# A fitted model's guesses (not calculations)

formula & method & hole barrier from BaZnO$_2$ into BaSiN$_2$ [eV] \\
\hline
P3121 BaZnO2(01-12) on Cmce BaSiN2(010) & ML-r2SCAN+rVV10 with HSE06 band edges & -1.96 \\